Machine-learning estimates, not calculations

Formula, Space group, System, Theory, Remark, Result
BeO, -, "P_int^+1, wurtzite", ML-predicted HSE06, -, kinetic barrier to long-range diffusion 1.49 eV
InGaZnO4, P2/m, "single Sn atom replacing Zn next to Al on the Zn sublattice, an ordered alloy", ML-estimated HSE06, -, complex binding energy with E_F at mid-gap -0.61 eV
beta-Si3N4, -, Si on N's site next to interstitial Li, ML-estimated HSE06, -, energy released by the reaction Si_N(-1) + Li_i(+1) → Si_N–Li_i(0) 1.12 eV
GaN, P63mc, "Bi_int, q = +3, wurtzite", surrogate r2SCAN, -, migration enthalpy 1.6 eV
zinc-blende GaAs, -, W substituting Ga and migrating via a Ga vacancy [0], estimated r2SCAN, -, hopping barrier for long-range diffusion 2.27 eV
CaF2, -, "Y_Ca bound to a nearest-neighbour Ca vacancy carrying total charge -1, fluorite-type", ML-predicted HSE06, -, migration enthalpy 2.57 eV
Al2O3, R-3c, "vacancy-mediated I_O (V_O partner) carrying total charge +3, corundum", ML-predicted r2SCAN, -, migration enthalpy 2.92 eV
bixbyite Y2O3, -, Ge on Y's site next to Ti on Y's site, ML-HSE06, shallow levels aren't counted, ε(+2/0) above the valence band maximum 3.47 eV
molybdenite (MoS2), P63/mmc, Si on the Mo sublattice as a nearest neighbour of a single Y atom replacing Mo, estimated HSE06, -, reaction energy gain for Si_Mo(-1) + Y_Mo(-1) → Si_Mo–Y_Mo(-2) 0.36 eV
"In0.5Ga0.5As, with In and Ga in alternate (001) planes (the real alloy is mostly random)", -, Hf substituting for Ga with S substituting for As as its nearest neighbour, ML-HSE06, -, binding energy (positive if they attract) (Fermi level at the valence band's top) -0.3 eV
Cu2O, Pn-3m, Li at a Cu site beside Be substituting for Cu, surrogate HSE06, -, binding energy (positive if they attract) (Be_Cu(-1) + Li_Cu(0) → Be_Cu–Li_Cu(-1)) 0.02 eV
TaC, Fm-3m, "vacancy-mediated K_C (V_C partner), rock-salt", ML-r2SCAN, -, migration barrier 3.73 eV
orthorhombic YF3, -, mobile interstitial Au with charge +3, ML-r2SCAN, -, diffusion barrier 2.01 eV
AlN, P63mc, "S migration by the vacancy mechanism, wurtzite, on N's site, paired with a vacancy of N, charge +4", ML-estimated r2SCAN, -, migration energy 2.83 eV
ZnTe, F-43m, "interstitial Lu diffusion, zinc-blende, charge +3", ML-predicted HSE06, -, hopping barrier for long-range diffusion 1.38 eV
Si-I, -, first-neighbour pair formed by K at a site normally held by Si and an interstitial Cu atom, ML-estimated HSE06, -, binding energy for K_Si(0) + Cu_i(+1) → K_Si–Cu_i(+1) 0.89 eV